# Neural-network predictions

Formula & Space group & Theory & Young's modulus [GPa] \\
\hline
Pb2FeBr2F5 & C2/m & ML-r2SCAN+rVV10 & 41.3 \\